ML estimates for possibly hypothetical materials (not calculations)

Formula; Space group; Functional; Estimated band gap [eV]
Co₂Sr₅N₄; P4/ncc; ML-r²SCAN+D4; 0.41
SrLa₂O₃; Immm; ML-r2SCAN; 0.00
Pb₄Y₃LiO₈; R3̄m; ML-r2SCAN; 0.00
BaSCl; Immm; ML-r²SCAN+rVV10; 2.45
Mg₂KPTe; C2/m; ML-r²SCANh; 2.82
IrFe₃CoS₁₃; P3̄; ML-r2SCAN; 0.00
Pt₄IrCo₅In₄; Pmm2; ML-r2SCAN; 0.00
GaCa₂NaF₈; Cmmm; ML-r2SCAN; 7.03
Sn₂K₂Ca; C2/m; ML-r2SCAN; 0.00
AlCuPdZr; F4̄3m; ML-r2SCAN; 0.00
CuBiAsAuSe₄; P1̄; ML-r2SCAN; 0.74
Pb₃Sr₅H; R32; ML-r2SCAN; 0.00